Learned estimates of DFT results for known or invented materials (not first-principles results).

SnRh$_{6}$Pt$_{2}$ (No. 12) by ML-DFT (r2SCAN) -> interband part of Im ε(ω) at a photon energy of 5 eV 5.5
SnRh$_{6}$Sc$_{5}$ (No. 65) by ML-DFT (r2SCAN) -> interband part of Im ε(ω) at a photon energy of 5 eV 14
AgFe$_{3}$Nb$_{2}$Mg (No. 123) by ML-DFT (r2SCAN) -> interband part of Im ε(ω) at a photon energy of 5 eV 9
AgCu$_{2}$SrSb$_{2}$ (No. 164) by ML-DFT (r2SCAN) -> interband part of Im ε(ω) at a photon energy of 5 eV 7.5
Mn3Ni4Al (Im-3m) by ML-DFT (r2SCAN) -> interband part of Im ε(ω) at a photon energy of 5 eV 7.3
ScGa$_{2}$ZnAs$_{4}$ (No. 121) by ML-DFT (r2SCAN) -> interband part of Im ε(ω) at a photon energy of 5 eV 11
Fe$_{9}$Ir$_{3}$Si (No. 194) by ML-DFT (r2SCAN) -> interband part of Im ε(ω) at a photon energy of 5 eV 8.0
CuCoNbMg (No. 216) by ML-DFT (r2SCAN) -> interband part of Im ε(ω) at a photon energy of 5 eV 8.1
ZnRh$_{5}$Sn$_{6}$ (No. 71) by ML-DFT (r2SCAN) -> interband part of Im ε(ω) at a photon energy of 5 eV 12
ZnAl$_{3}$Ag$_{7}$ (No. 156) by ML-DFT (r2SCAN) -> interband part of Im ε(ω) at a photon energy of 5 eV 3.3
Co$_{3}$Ta$_{2}$Si$_{2}$ (No. 166) by ML-DFT (r2SCAN) -> interband part of Im ε(ω) at a photon energy of 5 eV 12
LiThCu4 (Cmmm) by ML-DFT (r2SCAN) -> interband part of Im ε(ω) at a photon energy of 5 eV 6.4
Sn$_{2}$AgRh$_{5}$ (No. 119) by ML-DFT (r2SCAN) -> interband part of Im ε(ω) at a photon energy of 5 eV 6.6
Rh$_{4}$TiMg$_{3}$ (No. 123) by ML-DFT (r2SCAN) -> interband part of Im ε(ω) at a photon energy of 5 eV 7.5
SnPtMgLi (No. 216) by ML-r²SCAN+rVV10 -> interband part of Im ε(ω) at a photon energy of 5 eV 7.0
Y8PSn3Se3 (P-62c) by ML-r²SCAN+rVV10 -> interband part of Im ε(ω) at a photon energy of 5 eV 8.0
Zn$_{2}$PtAl$_{2}$ (No. 12) by ML-DFT (r2SCAN) -> interband part of Im ε(ω) at a photon energy of 5 eV 6.1
AgAu$_{2}$Mg$_{3}$In$_{2}$ (No. 5) by ML-DFT (r2SCAN) -> interband part of Im ε(ω) at a photon energy of 5 eV 2.5
Ta3Zn6Ru10Pt (P4/mmm) by ML-DFT (r2SCAN) -> interband part of Im ε(ω) at a photon energy of 5 eV 10
In$_{3}$Pt$_{12}$Sb (No. 123) by ML-DFT (r2SCAN) -> interband part of Im ε(ω) at a photon energy of 5 eV 6.9
GaZn$_{3}$Au$_{2}$ (No. 26) by ML-DFT (r2SCAN) -> interband part of Im ε(ω) at a photon energy of 5 eV 3.5
LiY4Cu3 (R-3m) by ML-DFT (r2SCAN) -> interband part of Im ε(ω) at a photon energy of 5 eV 6.7
RhPdMoTi (No. 20) by ML-DFT (r2SCAN) -> interband part of Im ε(ω) at a photon energy of 5 eV 10
Ag$_{2}$Pd$_{8}$Sc (No. 12) by ML-DFT (r2SCAN) -> interband part of Im ε(ω) at a photon energy of 5 eV 5.7
Pr2YMnB5RuC2 (Cmmm) by ML-DFT (r2SCAN) -> interband part of Im ε(ω) at a photon energy of 5 eV 6.9
Pt$_{16}$Ti$_{4}$Sc$_{3}$Y$_{9}$ (No. 160) by ML-DFT (r2SCAN) -> interband part of Im ε(ω) at a photon energy of 5 eV 10
CoBRuGe (F-43m) by ML-DFT (r2SCAN) -> interband part of Im ε(ω) at a photon energy of 5 eV 10
Ni$_{2}$In$_{3}$Sc$_{6}$Mg$_{5}$La$_{2}$ (No. 46) by ML-DFT (r2SCAN) -> interband part of Im ε(ω) at a photon energy of 5 eV 6.3
Hf4NiSb (I422) by ML-DFT (r2SCAN) -> interband part of Im ε(ω) at a photon energy of 5 eV 9
InAuHf$_{4}$ (No. 123) by ML-DFT (r2SCAN) -> interband part of Im ε(ω) at a photon energy of 5 eV 9
PdNi$_{2}$Mg$_{8}$ (No. 12) by ML-DFT (r2SCAN) -> interband part of Im ε(ω) at a photon energy of 5 eV 2.6
Ir$_{3}$Ag$_{3}$Sc$_{3}$ZrY$_{2}$ (No. 119) by ML-DFT (r2SCAN) -> interband part of Im ε(ω) at a photon energy of 5 eV 10